| Compound | Symmetry | Case | Functional | Remark | Result |
|---|---|---|---|---|---|
| cubic ZnSe(110) deposited on palmierite-type Sr3V2O8(0001) | - | - | ML-r²SCAN+rVV10 | this method failed a lab check | work of separation 0.5 J m⁻² |
| Ta3B4/AlN(000-1) stack | - | - | ML-r2SCAN | - | interfacial energy σ 2.7 J m⁻² |
| cubic VN(100)/hexagonal SrP(10-10) | - | - | ML-r²SCAN+rVV10 with HSE06 band edges | this method failed a lab check | Schottky barrier Φ_n 0.5 eV |
| Ra2WO3F4(0 1 0) | Cc, monoclinic | from the bulk band edges | ML-HSE06 | - | VBM depth below vacuum 8.1 eV |
| CuP2O6 (copper metaphosphate) | C2/m, monoclinic | pair of Cu_P and P_Cu antisite defects, charge: 0 | ML-r2SCAN | - | ΔE for site exchange of a nearby atom pair 4.0 eV |
| BaTa2O6 | C2221 | O migration by the vacancy mechanism, charge: -2, path: the easiest | ML-r²SCAN on a learned potential's paths | - | activation energy for migration 0.9 eV |
| film of Ir3Mg on a-Al2O3 | - | - | ML-r2SCAN | a learned potential made the glass; this method failed a lab check | WF_eff 3.9 eV |
| Ru(10-10)/1L ZrS3 contact | - | - | ML-r²SCAN+rVV10 | - | unrelaxed interfacial cleavage energy 4.4 J m⁻² |
| Al0.3125Ga0.6875P0.3125Sb0.6875/GaAs1−xSbx (x = 0.9375) heterojunction, pseudomorphic on InP(001) | - | - | ML-HSE06 + spin-orbit coupling | this method failed a lab check | valence band offset (first layer relative to the second layer) -0.5 eV |
| Ge2As2O7 | P-1, triclinic | - | ML-r2SCAN | - | hole effective mass m_p* 9 m₀ |
| CaMg3Ga(1 0 -2) | P21/m, monoclinic | - | ML-r2SCAN | - | work function φ 3.3 eV |
| amorphous Hf76N9Sc9Y6 oxide | - | - | ML-r2SCAN | a learned potential made the glass | ε_s 19 |
| Zn2(VO4)(OH) | Pnnm, orthorhombic | - | ML-r2SCAN | - | hole effective mass m_p* 2.5 m₀ |
| NbPt6Ge(1 2 4) | Amm2, orthorhombic | - | ML-RPBE | - | DFT-RPBE adsorption energy E_ads of H -0.4 eV |
| GaAs/ZnS1−xTex (x = 0.4375) heterojunction, pseudomorphic on GaAs0.8125P0.1875(001) | - | - | ML-HSE06 + spin-orbit coupling | this method failed a lab check | valence band offset (first layer relative to the second layer) 0.4 eV |
| La3TiZn12CoBi2 | P4/mmm, tetragonal | - | ML-r²SCAN+rVV10 | - | predicted E_g 0.0 eV |
| CdSnMo2O6 | R3, rhombohedral | - | ML-HSE06 | - | ε_∞ 5.2 |
| Na3LuCl6 | R-3 | - | ML-r²SCAN+rVV10 | - | hole effective mass m_p* 5 m₀ |
| AgMg(110) on Mo2B(101) (CuAl2 structure) | - | - | ML-r²SCAN+rVV10 | this method failed a lab check | work of separation 2.8 J m⁻² |
| TaC/3C-SiC(001) stack | - | - | ML-r²SCAN with HSE06 band edges | this method failed a lab check | Schottky barrier Φ_n 0.3 eV |
| TiMnNbMo | Fmm2, orthorhombic | - | ML-r2SCAN | - | predicted E_g 0.0 eV |
| Ga7Pd2In2 | Immm, orthorhombic | - | ML-r2SCAN | - | predicted E_g 0.0 eV |
| UPtLi | P-62m | - | ML-r2SCAN | - | shear modulus 31 GPa |
| GaAs1−xPx (x = 0.75)/MgS heterojunction, pseudomorphic on In0.1875Ga0.8125P(001) | - | - | ML-HSE06 + spin-orbit coupling | this method failed a lab check | valence band offset (first layer relative to the second layer) 2.2 eV |